Surrogate-model predictions for materials that may not exist

junction between GaAs0.5Sb0.5 and InAs, (001) orientation, at the in-plane lattice constant of In0.375Al0.625As | ML-HSE06 + spin-orbit coupling (remark: this method failed a lab check) | VBO (GaAs0.5Sb0.5 − InAs): 0.23 eV